Output of a DFT surrogate for known or invented materials (not simulated directly)

BaSnO3/KNb0.5Sb0.5O3 on SrTiO3(001) by an ML model of a dielectric-dependent hybrid + spin-orbit coupling (remark: this method failed a lab check) => electron barrier from the first layer into the second 1.1 eV